Crystal & Space group & Case & Functional & Surface energy γ [J/m^2] \\
\hline
(110) PaTiTc$_2$ surface & Fm-3m & - & ML-r2SCAN & 1.65 \\
(130) InB$_3$O$_6$ surface & Ibam & - & ML-r2SCAN & 0.64 \\
(10-17) Al$_4$NiGa$_2$ surface & R-3m & - & ML-r2SCAN & 0.95 \\
(010) CuCdMnO$_4$ surface & Cmcm & - & ML-r2SCAN+U+rVV10 & 0.99 \\
Zr5In6 & P-3m1 & (10-11) surface & ML-PBEsol & 1.37 \\
(102) CaCu$_2$P$_2$ surface & P4/nmm & - & ML-r2SCAN & 0.76 \\
Ti3Ru4Si & R-3m & (02-21) surface & ML-r2SCAN & 3.07 \\
(230) BeGa$_2$ZrN$_4$ surface & Pmn2$_1$ & - & ML-r2SCAN & 1.47 \\